ML-r2SCAN+rVV10 gives BaLa2Y8Rh2Se5S4 (space group P2/m) a bulk modulus of 73 GPa.
ML-r2SCAN gives ZnLa2F8 (space group P21/c) a bulk modulus of 66 GPa.
ML-r2SCAN predicts that V4Cr3Ru2 (space group P-3m1) has a bulk modulus of 176 GPa.
ML-r2SCAN gives Rh3Al (space group I4/mcm) a bulk modulus of 239 GPa.
ML-r2SCAN gives Ag2PtGa5 (space group I4/mmm) a bulk modulus of 97 GPa.
ML-r2SCAN gives WCrSi4 (space group P4/mmm) a bulk modulus of 224 GPa.
ML-r2SCAN predicts that TiBa7 (space group I-43d) has a bulk modulus of 10 GPa.
ML-r2SCAN predicts that NbMg (space group P213) has a bulk modulus of 95 GPa.
ML-r2SCAN predicts that Al2IBrO8 (space group Pnn2) has a bulk modulus of 128 GPa.
ML-r2SCAN+rVV10 gives GaGeSiP (space group Pmn21) a bulk modulus of 85 GPa.
ML-r2SCAN predicts that Sr4Co2Ge8Pd2Rh7 (space group P-4m2) has a bulk modulus of 112 GPa.
ML-r2SCAN predicts that CrGe4 (space group Pmma) has a bulk modulus of 73 GPa.
ML-r2SCAN predicts that MgB (space group Cmcm) has a bulk modulus of 91 GPa.
ML-r2SCAN gives GaFe8CoBi2Te3 (space group R3m) a bulk modulus of 47 GPa.
ML-r2SCAN+rVV10 predicts that Ni2VSe2S4 (space group R3m) has a bulk modulus of 35 GPa.
ML-r2SCAN gives Mn5B2As (space group I4/mcm) a bulk modulus of 138 GPa.